Q: What does ML-r²SCAN give for Ta<sub>3</sub>TiZn<sub>4</sub>Ni<sub>8</sub>N<sub>4</sub> (P-3m1)?
A: The Fermi-level spin polarization magnitude is 5.6 %.

Task: estimate the ML-r²SCAN result for In<sub>2</sub>Cu<sub>5</sub>Te<sub>2</sub>Pt<sub>5</sub> (Pmma).
Answer: Fermi-level spin polarization magnitude 2.2 %

Q: What does ML-r²SCAN give for Ti<sub>2</sub>RuAu (P4/mmm)?
A: The Fermi-level spin polarization magnitude is 3.7 %.

Q: What does ML-r²SCAN give for V<sub>7</sub>Ga<sub>5</sub>Pd<sub>4</sub> (P4mm)?
A: The Fermi-level spin polarization magnitude is 0.4 %.

Q: What does ML-r²SCAN give for VPd<sub>14</sub>Pt (P4/mmm)?
A: The Fermi-level spin polarization magnitude is 21.9 %.

Task: estimate the ML-r²SCAN result for Zr<sub>7</sub>CuC<sub>6</sub> (R-3).
Answer: Fermi-level spin polarization magnitude 7.7 %

Q: What does ML-r²SCAN give for La2Mg2Co3H7 (Pmc21)?
A: The Fermi-level spin polarization magnitude is 0.7 %.

Task: estimate the ML-r²SCAN result for Ag<sub>5</sub>Mn<sub>4</sub>Pb<sub>5</sub>CrTe<sub>15</sub> (Cm).
Answer: Fermi-level spin polarization magnitude 74.8 %

Task: estimate the ML-r²SCAN result for Hf<sub>3</sub>TiRuPtO<sub>11</sub> (P4/mmm).
Answer: Fermi-level spin polarization magnitude 15.1 %

Q: What does ML-r²SCAN give for EuSb2O6 (R-3)?
A: The Fermi-level spin polarization magnitude is 74.6 %.

Q: What does ML-r²SCAN give for La<sub>4</sub>Pt<sub>3</sub>FeCu<sub>4</sub> (P-4m2)?
A: The Fermi-level spin polarization magnitude is 1.0 %.

Q: What does ML-r²SCAN give for V<sub>4</sub>Co<sub>3</sub>P<sub>4</sub>Rh (P31m)?
A: The Fermi-level spin polarization magnitude is 4.4 %.